CaTi11B24 (R-3m), (22-43) surface by ML-r2SCAN -> workfunction 4.10 eV
BiAuHfTe4 (Pmn21) by ML-HSE06 -> estimated bandgap energy 0.60 eV